Estimated by a model fitted to DFT

[ML-predicted hybrid DFT (HSE06)] Si-I, Ge-Cl pair (Ge_Si–Cl_i) (remark: shallow levels aren't counted): ε(+/0) − E_v = 1.07 eV
[ML-hybrid DFT (HSE06)] c-In2O3, Li-Sr pair (LiIn–SrIn): association energy for neutral defects (positive = bound) = 1.6 eV
[estimated hybrid DFT (HSE06)] tetragonal GeO2, Cl-P pair (ClO–PO): association energy for E_F = E_v + E_g/2 (positive = bound) = 0.29 eV
[ML-predicted hybrid DFT (HSE06)] 4H-SiC, Mg-S pair (MgSi–SC): association energy for (Mg_Si-S_C)^{•} from Mg_Si′ + S_C^{••} (positive = bound) = 1.86 eV
[ML-estimated DFT (r2SCAN)] β-Ga2O3, Ag diffusing interstitially, 2+ charge state: migration barrier = 0.29 eV
[estimated hybrid DFT (HSE06)] rutile TiO2, Ga-Li pair (GaTi–LiTi): association energy for (Ga_Ti-Li_Ti)′′ from Ga_Ti′ + Li_Ti′ (positive = bound) = 0.17 eV
[ML-estimated DFT (r2SCAN)] zincblende ZnS, diffusion of Zn-site Ge via Zn vacancies, neutral charge state: migration barrier = 1.85 eV
[ML-estimated hybrid DFT (HSE06)] h-BN [P63/mmc], Be on B's site next to interstitial Ni: association energy for (Be_B-Ni_i)^{×} from Be_B′ + Ni_i^{•} (positive = bound) = 1.8 eV
[estimated hybrid DFT (HSE06)] InGaZnO4 [P2/m, No. 10], Zr-vacancy pair (ZrGa–VZn), ordered arrangement of the alloy atoms: association energy for neutral defects (positive = bound) = 2.49 eV
[ML-hybrid DFT (HSE06)] garnet Y3Al5O12, diffusion of O-site Cl via O vacancies, 1+ charge state: migration barrier = 3.71 eV
[ML-estimated hybrid DFT (HSE06)] diamond-cubic Ge, Hf diffusing interstitially, 1+ charge state: migration barrier = 1.89 eV
[ML-DFT (r2SCAN)] bixbyite Sc2O3, Sr diffusing interstitially, 2+ charge state: migration barrier = 2.01 eV
[surrogate DFT (r2SCAN)] cuprite Cu2O, Ar diffusing interstitially, neutral charge state: migration barrier = 0.3 eV
[ML-hybrid DFT (HSE06)] monoclinic ZrO2, F-Ni pair (F_i–Ni_i) (remark: shallow levels aren't counted): ε(2+/+) − E_v = 1.1 eV
[ML-hybrid DFT (HSE06)] monoclinic HfO2 [P2_1/c, No. 14], Mg-Be pair (Mg_Hf–Be_i): association energy for (Mg_Hf-Be_i)^{×} from Mg_Hf′′ + Be_i^{••} (positive = bound) = 1.91 eV
[ML-hybrid DFT (HSE06)] wurtzite ZnO, La-Mg pair (LaZn–MgZn): association energy for (La_Zn-Mg_Zn)^{•} from La_Zn^{•} + Mg_Zn^{×} (positive = bound) = 0.02 eV
[estimated hybrid DFT (HSE06)] C [Fd-3m, No. 227], Na-Ni pair (Na_i–Ni_i): association energy for (Na_i-Ni_i)^{•} from Na_i^{•} + Ni_i^{×} (positive = bound) = 0.38 eV
[surrogate hybrid DFT (HSE06)] w-AlN, O-Sb pair (ON–SbAl): association energy for (O_N-Sb_Al)′ from O_N′ + Sb_Al^{×} (positive = bound) = 2.58 eV
[estimated hybrid DFT (HSE06)] hafnon (HfSiO4), S-W pair (SO–WSi) (remark: shallow levels aren't counted): ε(0/-) − E_v = 5.81 eV
[ML-hybrid DFT (HSE06)] θ-Al2O3 [C2/m, No. 12], Sr-vacancy pair (SrAl–VAl) (remark: shallow levels aren't counted): ε(0/-) − E_v = 1.6 eV
[ML-predicted hybrid DFT (HSE06)] fluorite CaF2, Li-O pair (LiCa–OF) (remark: shallow levels aren't counted): ε(2+/+) − E_v = 0.76 eV
[surrogate hybrid DFT (HSE06)] 2H-WSe2 [P6_3/mmc, No. 194], C-Ta pair (CSe–TaW): association energy for (C_Se-Ta_W)′′ from C_Se′ + Ta_W′ (positive = bound) = -0.6 eV
[ML-hybrid DFT (HSE06)] ordered Hf0.5Zr0.5O2 [Pc, No. 7], Ge-Sr pair (GeZr–SrHf), ordered arrangement of the alloy atoms (remark: shallow levels aren't counted): E_c − ε(0/2-) = 4.13 eV
[ML-predicted DFT (r2SCAN)] zincblende GaP, Ta diffusing interstitially, 3+ charge state: migration barrier = 1.77 eV
[surrogate hybrid DFT (HSE06)] SnO [P4/nmm], Ge migration by the interstitial mechanism, tetragonal, charge +2: migration barrier = 0.89 eV
[ML-predicted hybrid DFT (HSE06)] wurtzite GaN, P-O pair (P_N–O_i): association energy for E_F = E_v + E_g/2 (positive = bound) = 0.3 eV
[ML-hybrid DFT (HSE06)] alpha-quartz SiO2 [P3_221, No. 154], Ca-Zn pair (CaSi–ZnSi) (remark: shallow levels aren't counted): E_c − ε(2+/+) = 7.69 eV
[estimated DFT (r2SCAN)] bcc Nb, diffusion of Nb-site N via Nb vacancies: migration barrier = 1.25 eV
[surrogate DFT (r2SCAN)] WS2 [P63/mmc], Cr migration by the interstitial mechanism, bulk 2H, charge +3: migration barrier = 1.36 eV
[surrogate hybrid DFT (HSE06)] zinc-blende GaAs [F-43m], Sc on Ga's site next to Te on As's site: association energy for (Sc_Ga-Te_As)^{•} from Sc_Ga^{×} + Te_As^{•} (positive = bound) = 0.09 eV
[ML-estimated hybrid DFT (HSE06)] 2H-MoS2, C-Ge pair (CS–GeMo): association energy for (C_S-Ge_Mo)′ from C_S^{×} + Ge_Mo′ (positive = bound) = 0.62 eV
[ML-predicted hybrid DFT (HSE06)] hexagonal La2O3 [P-3m1, No. 164], Se-Si pair (SeO–SiLa): association energy for neutral defects (positive = bound) = 0.97 eV